Estimates, from a fitted model

Table. ML-estimated bandgap [electron volts].
Ba₂As₁.₇₈Sb₀.₂₂S₅: 2.1
CeNa2P2S7: 2.3
potassium vanadium oxide KV₃O₈: 2.1
rubidium silver terbium selenide Rb₀.₈Ag₀.₂TbSe₂: 2.1
lutetium holmium vanadium oxide Lu₀.₉Ho₀.₁VO₄: 3.7
CsCa0.9Tm0.1Cl3: 7.7
Zr₂N₂O: 2.9
Fe8.32Ni0.68S8: 0.41
thallium iron gallium selenide Tl₂FeGaSe₄: 1.2
Ba₀.₇₅Sr₀.₂₅B₄As₂O₁₂: 5.3
La₂Ti₂S₁.₉Se₀.₁O₅ (I4/mmm, no. 139): 1.8
potassium yttrium oxide KYO₂ (R-3m, no. 166): 6.1
cesium manganese hydride Cs₂MnH₉: 3.4
EuBiAs₂O₈: 3.1
AgCuHgSnS4: 1.0
Cs₃Sb₁.₃₈Eu₀.₆₂Br₉: 1.9